Estimated by a model fitted to DFT

At the surrogate HSE06 hybrid DFT level, Zr migration by the vacancy mechanism in GaP (F-43m) (zinc-blende, on Ga's site, paired with a vacancy of Ga, charge -2) shows a migration barrier of 2.19 eV.
According to surrogate r2SCAN meta-GGA, interstitial Re (Re_i) diffusion in anatase titanium(IV) oxide (q=+4) has a migration barrier of 1.7 eV.
At the ML-predicted r2SCAN meta-GGA level, interstitial Cr (Cr_i) diffusion in zinc-blende boron monoarsenide (q=0) shows a migration barrier of 1.43 eV.
According to ML-HSE06 hybrid DFT, interstitial Pt (Pt_i) diffusion in orthorhombic yttrium(III) fluoride (q=+1) has a migration barrier of 1.46 eV.